# Values estimated by a neural network for materials that may not exist (not first-principles results)

ordered Mg0.25Hg0.25Zn0.5Se (#121), interstitial H atom by an ML model of the study of a defect (r²SCAN+rVV10, against HSE06's band edges) (remark: further charges may be stable) => defect's formation energy in mid-gap, under the growth that favours it 1.43 eV
O5 Sc2 Sr2 (#14), Sr vacancy defect, under the most favorable growth conditions for the defect by ML-r²SCAN with HSE06 band edges (remark: further charges may be stable) => formation energy with Fermi level in mid gap 0.57 eV
GaAl7O12 (R-3), Cl on O's site, in the growth that favours it most by ML-r²SCAN with HSE06 band edges (remark: further charges may be stable) => formation energy with Fermi level in mid gap 3.88 eV
perovskite ZnGeO3 (#62), N substituting for O by an ML model of the study of a defect (r²SCAN, against HSE06's band edges) (remark: further charges may be stable) => defect's formation energy in mid-gap, under the growth that favours it 2.78 eV
Ca1 O6 V2 (#12), Nd substituting for Ca, under the most favorable growth conditions for the defect by ML-r²SCAN with HSE06 band edges (remark: further charges may be stable) => formation energy with Fermi level in mid gap -0.16 eV
B2 O2 S1 (#62), O interstitial, under the most favorable growth conditions for the defect by ML-r²SCAN+rVV10 with HSE06 band edges (remark: further charges may be stable) => formation energy with Fermi level in mid gap 2.56 eV
Cu1 S2 Sc1 (#156), Zr substituting for Sc, under the most favorable growth conditions for the defect by ML-r²SCAN with HSE06 band edges (remark: further charges may be stable) => formation energy with Fermi level in mid gap 0.42 eV
Hf1 Mg2 O4 (#12), Y substituting for Hf, under the most favorable growth conditions for the defect by ML-r²SCAN with HSE06 band edges (remark: further charges may be stable) => formation energy with Fermi level in mid gap 0.49 eV
NaPbB5O9 (P21/c), La on Na's site, in the growth that favours it most by ML-r²SCAN with HSE06 band edges (remark: further charges may be stable) => formation energy with Fermi level in mid gap 1.25 eV
Rb2 S3 (#36), interstitial H atom by an ML model of the study of a defect (r²SCAN, against HSE06's band edges) (remark: further charges may be stable) => defect's formation energy in mid-gap, under the growth that favours it 1.09 eV
Ba5 Ga6 O14 (#14), N substituting for O, under the most favorable growth conditions for the defect by ML-r²SCAN with HSE06 band edges (remark: further charges may be stable) => formation energy with Fermi level in mid gap 2.00 eV
ordered MgTe0.5Se0.5 (#160), Tm substituting for Mg by an ML model of the study of a defect (r²SCAN+rVV10, against HSE06's band edges, with one trapped carrier's self-interaction removed) (remark: further charges may be stable) => defect's formation energy in mid-gap, under the growth that favours it 0.45 eV
Ni1 Sb1 Sc1 (#216), N substituting for Sb, under the most favorable growth conditions for the defect by ML-r²SCAN with HSE06 band edges (remark: further charges may be stable) => formation energy with Fermi level in mid gap 5.30 eV
Li3 Na1 O4 Si1 (#88), Te substituting for O, under the most favorable growth conditions for the defect by ML-r²SCAN with HSE06 band edges (remark: further charges may be stable) => formation energy with Fermi level in mid gap 2.41 eV
Au3 Bi2 La3 N2 O17 (#14), interstitial H atom by an ML model of the study of a defect (r²SCAN, against HSE06's band edges) (remark: further charges may be stable) => defect's formation energy in mid-gap, under the growth that favours it 0.62 eV
Cu2 Mn1 S1 Si1 Te3 (#8), Cu vacancy defect, under the most favorable growth conditions for the defect by ML-r²SCAN+rVV10 with HSE06 band edges (remark: further charges may be stable) => formation energy with Fermi level in mid gap -0.14 eV